Estimates for ideal, clean interfaces

Calculations on the ScTe(10-10) [P63/mmc]/PdTe2(0001) [P-3m1] interface with estimated r2SCAN+rVV10 yield a work of separation of 0.67 J/m².

With estimated r2SCAN+rVV10, we obtain for the CoPt(100) [P4/mmm]/AlSb(110) [F-43m] interface (remark: this method failed a lab check: work of separation) a work of separation of 2.4 J/m².

Calculations on Pnma K2SO4(100) on R-3m GeSb2Te4(0001) with estimated r2SCAN+rVV10 yield a work of separation of 0.16 J/m².

With estimated r2SCAN+rVV10, we obtain for the NdPt2(100) [Fd-3m]/Sb(0001) [R-3m] interface a work of separation of 1.73 J/m².

With estimated r2SCAN+rVV10, we obtain for the La2O2S(0001) [P-3m1]/RbIO3(11-20) [R3m] interface a work of separation of 0.82 J/m².

Calculations on Fm-3m Rh(110) on P41212 Ti5Si4(101) with estimated r2SCAN+rVV10 yield a work of separation of 5.55 J/m².

With estimated r2SCAN+rVV10, we obtain for the NbIr(100) [P4/mmm]/NiSi2(111) [Fm-3m] interface a work of separation of 3.98 J/m².

With estimated r2SCAN+rVV10, we obtain for the Cu(110) [Fm-3m]/GaP(111)B [F-43m] interface (remark: this method failed a lab check: work of separation) a work of separation of 2.34 J/m².

With estimated r2SCAN+rVV10, we obtain for the Fe(111) [Im-3m]/GaP(110) [F-43m] interface (remark: this method failed a lab check: work of separation) a work of separation of 2.73 J/m².

Calculations on the LaPt2(111) [Fd-3m]/Ga2O3(01-12) [R-3c] interface with estimated r2SCAN+rVV10 (remark: this method failed a lab check: work of separation) yield a work of separation of 2.64 J/m².

With estimated r2SCAN+rVV10, we obtain for the ScSi(111) [Cmcm]/BeSe(110) [F-43m] interface (remark: this method failed a lab check: work of separation) a work of separation of 0.9 J/m².

With estimated r2SCAN+rVV10, we obtain for the HfB2(10-11) [P6/mmm]/TaSi2(10-10) [P6422] interface a work of separation of 3.22 J/m².